Rough figures, taken from calculations and perturbed at random

| Crystal | Space group | System | Method | Remark | Energy of the 0/-1 transition above the valence band top [eV] |
|---|---|---|---|---|---|
| wurtzite GaN | P63mc | Li on Ga's site next to Zn on Ga's site | approximate HSE06 | the host may rearrange around Li_Ga–Zn_Ga(0) | 0.65 |